Surrogate-model predictions

According to ML-r2SCAN+rVV10, ScTaO4(110)/GdGaO3(100) has a work of separation W_sep of 2.1 J/m^2.

According to ML-r2SCAN+rVV10, NbSi2(10-10)/Y6WO12(01-12) (remark: this method failed a lab check: work of separation) has a work of separation W_sep of 2.1 J/m^2.